ML estimates for real and hypothetical materials.

Compound & Space group & Method & Remark & r2SCAN-calculated gap including spin-orbit effects [eV] \\
\hline
orthorhombic BeC$_4$O$_4$H$_2$S$_6$ & Pbcn, No. 60 & ML-r²SCAN with spin–orbit coupling & - & 2.8 \\
SrTb2Si2S8 & Cc & ML-r²SCAN with spin–orbit coupling & 4f levels left out & 3.1 \\
orthorhombic K$_4$AgF$_5$ & Immm, No. 71 & ML-r²SCAN with spin–orbit coupling & - & 2.9 \\
tetragonal LaInV$_2$O$_8$ & I$\bar{4}$m2, No. 119 & ML-r²SCAN with spin–orbit coupling & - & 3.3 \\
tetragonal Rb$_3$K(BF$_4$)$_4$ & P$\bar{4}$m2, No. 115 & ML-r²SCAN with spin–orbit coupling & - & 8.2 \\
monoclinic Tl$_2$FeF$_5$ & C2/c, No. 15 & ML-r²SCAN with spin–orbit coupling & - & 2.3 \\
UC10O2N2H10Cl4 & P-1, No. 2 & ML-r²SCAN with spin–orbit coupling & - & 2.3 \\
Si5H13ClN2O2S & P21/m & ML-r²SCAN with spin–orbit coupling & - & 5.2 \\
tetragonal ordered Cs$_{0.5}$Na$_{0.5}$I & I4/mcm, No. 140 & ML-r²SCAN with spin–orbit coupling & - & 4.1 \\
monoclinic InAs$_3$(PO$_4$)$_6$ & Pc, No. 7 & ML-r²SCAN with spin–orbit coupling & - & 3.2 \\
orthorhombic Ag$_2$ScCoSe$_4$ & Pmn2$_1$, No. 31 & ML-r²SCAN with spin–orbit coupling & - & 0.4 \\
orthorhombic MgRhF$_5$ & P2$_1$2$_1$2$_1$, No. 19 & ML-r²SCAN with spin–orbit coupling & - & 2.1 \\
BaTeSe3 & Pnma & ML-r²SCAN with spin–orbit coupling & - & 1.4 \\
HfTi6Bi3W2Se4O20 & P-3m1 & ML-r²SCAN with spin–orbit coupling & - & 0.3 \\
C6H18N4O4 & P21/c & ML-r²SCAN with spin–orbit coupling & - & 5.1 \\
monoclinic CsPbBiS$_3$ & P2$_1$/m, No. 11 & ML-r²SCAN with spin–orbit coupling & - & 1.0 \\
orthorhombic (H$_3$O)HSeO$_4$ & P2$_1$2$_1$2$_1$, No. 19 & ML-r²SCAN with spin–orbit coupling & - & 4.5 \\
FeB12S11O54 & P1 & ML-r²SCAN with spin–orbit coupling & - & 1.0 \\
triclinic C$_{11}$H$_{12}$Br$_6$ & P$\bar{1}$, No. 2 & ML-r²SCAN with spin–orbit coupling & - & 3.3 \\
trigonal SrTi(AsO$_4$)$_2$ & P$\bar{3}$, No. 147 & ML-r²SCAN with spin–orbit coupling & - & 3.2 \\
rhombohedral Li$_4$ZnSb$_2$ & R$\bar{3}$m, No. 166 & ML-r²SCAN with spin–orbit coupling & - & 0.4 \\
triclinic NaNi$_4$Te$_3$O$_{15}$ & P$\bar{1}$, No. 2 & ML-r²SCAN with spin–orbit coupling & - & 0.6 \\
HgAs2 & Pna21 & ML-r²SCAN with spin–orbit coupling & - & 0.6 \\
orthorhombic Mg$_2$HfTiN$_4$ & Cmc2$_1$, No. 36 & ML-r²SCAN with spin–orbit coupling & - & 1.2 \\